a-Sn<sub>0.8</sub>Hf<sub>0.2</sub>O<sub>1.22</sub>N<sub>0.52</sub> in contact with Ge was studied in ML-r2SCAN with hybrid band edges (remark: a learned potential made the glass; this method failed a lab check), where its conduction band discontinuity (insulator relative to the semiconductor) equals 0.1 eV.

a-Ta<sub>0.9</sub>Ba<sub>0.1</sub>O<sub>1.95</sub> in contact with 4H-SiC was studied in ML-r2SCAN with hybrid band edges (remark: a learned potential made the glass; this method failed a lab check), where its conduction band discontinuity (insulator relative to the semiconductor) equals 0.3 eV.